Within ML-r2SCAN meta-GGA, the magnesium scandium gallium germanide Mg4Sc2Ga3Ge6 (space group Immm, #71) is found to have an elastic shear modulus of 30 GPa.
ZrAuIn2 (space group P4/mmm) was studied in ML-r2SCAN meta-GGA, where its elastic shear modulus equals 48 GPa.